Machine-learning estimates, not calculations

- m-HfO2, complex formed by a Na-on-Hf substitution and a N-on-O substitution (Na_Hf–N_O): surrogate HSE06 hybrid DFT complex binding energy (energy released on pairing) for EF at midgap -0.95 eV